Estimated by a model fitted to DFT

Calculations on a B–N defect pair (B_In–N_P) in zinc-blende InP with estimated HSE06 hybrid DFT yield a binding energy Eb for neutral defects (positive if bound) of -0.3 eV.

With estimated HSE06 hybrid DFT, we obtain for a Li–S defect pair (Li_Si–S_O) in alpha-quartz SiO₂ a binding energy Eb for (Li_Si–S_O)²⁺ from Li_Si¹⁺ + S_O¹⁺ (positive if bound) of 7.17 eV.

Calculations on an As–Mg defect pair (As_O–Mg_Al) in theta-Al₂O₃ (C2/m) with estimated HSE06 hybrid DFT (remark: shallow levels aren't counted) yield a transition level ε(1+/0) measured down from the CBM of 4.53 eV.

With ML-predicted HSE06 hybrid DFT, we obtain for a N–Na defect pair (N_C–Naᵢ) in 4H-SiC (P6₃mc) a binding energy Eb for (N_C–Naᵢ)²⁺ from N_C¹⁺ + Naᵢ¹⁺ (positive if bound) of -0.52 eV.

Calculations on Sn replacing Ga neighboring an interstitial vanadium atom in zinc-blende GaAs (F-43m) with ML-HSE06 hybrid DFT yield a binding energy Eb for neutral defects (positive if bound) of 0.23 eV.

Calculations on a C–Fe defect pair (C_Ge–Feᵢ) in alpha-Ge with ML-predicted HSE06 hybrid DFT yield a binding energy Eb for (C_Ge–Feᵢ)¹⁺ from C_Ge⁰ + Feᵢ¹⁺ (positive if bound) of 0.1 eV.

With ML-estimated HSE06 hybrid DFT, we obtain for a Se–H defect pair (Se_O–Hᵢ) in HfZrO₄ (Pc) (an ordered alloy) (remark: shallow levels aren't counted) a transition level ε(1-/3-) measured from the VBM of 5.47 eV.

With surrogate HSE06 hybrid DFT, we obtain for a Sc–O defect pair (Sc_In–Oᵢ) in cubic In₂O₃ (remark: shallow levels aren't counted) a transition level ε(2+/1+) measured from the VBM of 0.68 eV.

With ML-predicted HSE06 hybrid DFT, we obtain for F on S's site next to Sn on Mo's site in 2H-MoS2 (P63/mmc) (remark: shallow levels aren't counted) a transition level ε(0/1-) measured from the VBM of 0.26 eV.

With ML-estimated HSE06 hybrid DFT, we obtain for a Na–Sc defect pair (Na_Hf–Sc_Hf) in monoclinic HfO₂ (P2₁/c) (remark: shallow levels aren't counted) a transition level ε(0/1-) measured from the VBM of 0.88 eV.

With estimated HSE06 hybrid DFT, we obtain for I on O's site next to Sc on Ga's site in beta-Ga2O3 (C2/m) (remark: shallow levels aren't counted) a transition level ε(4+/3+) measured from the VBM of 0.42 eV.

With surrogate HSE06 hybrid DFT, we obtain for a P–Sr defect pair (P_O–Sr_Zr) in baddeleyite (ZrO₂) a binding energy Eb for Fermi level at the host's own trapped hole's level (positive if bound) of 0.61 eV.

With surrogate HSE06 hybrid DFT, we obtain for a Mn–Ni defect pair (Mn_Al–Niᵢ) in wurtzite AlN (P6₃mc) a binding energy Eb for neutral defects (positive if bound) of 1.63 eV.

Calculations on interstitial H next to interstitial H in alpha-quartz GeO2 (P3121) with ML-estimated HSE06 hybrid DFT (remark: shallow levels aren't counted) yield a transition level ε(2+/0) measured from the VBM of 3.14 eV.

Calculations on Sc migration by the interstitial mechanism in InGaZnO4 (P2/m) (ordered crystalline, charge +1) with estimated r2SCAN meta-GGA yield a migration barrier of 1.05 eV.

Calculations on a Te–Zr defect pair (Te_N–Zr_Si) in β-Si₃N₄ with ML-HSE06 hybrid DFT yield a binding energy Eb for (Te_N–Zr_Si)²⁺ from Te_N²⁺ + Zr_Si⁰ (positive if bound) of 0.85 eV.

Calculations on a Ga–Sn defect pair (Ga_Sb–Sn_Ga) in cubic GaSb with ML-predicted HSE06 hybrid DFT yield a binding energy Eb for (Ga_Sb–Sn_Ga)⁰ from Ga_Sb¹⁻ + Sn_Ga¹⁺ (positive if bound) of 0.66 eV.

With ML-HSE06 hybrid DFT, we obtain for Bᵢ migration in bulk 2H-WSe₂ (P6₃/mmc) (q = -1) a migration barrier of 1.38 eV.

With ML-HSE06 hybrid DFT, we obtain for a F–O defect pair (Fᵢ–Oᵢ) in wurtzite GaN (remark: shallow levels aren't counted) a transition level ε(0/1-) measured from the VBM of 1.08 eV.

Calculations on an Ag–Co defect pair (Ag_Si–Coᵢ) in diamond cubic Si (Fd-3m) with ML-estimated HSE06 hybrid DFT (remark: shallow levels aren't counted) yield a transition level ε(0/1-) measured down from the CBM of 0.34 eV.

With ML-HSE06 hybrid DFT, we obtain for a Ti–vacancy defect pair (Ti_Cu–V_O) in Cu₂O (Pn-3m) a binding energy Eb for Fermi energy at the conduction band edge (positive if bound) of 0.3 eV.

Calculations on a Be–vacancy defect pair (Be_Mg–V_O) in periclase (MgO) with ML-HSE06 hybrid DFT yield a binding energy Eb for neutral defects (positive if bound) of 0.21 eV.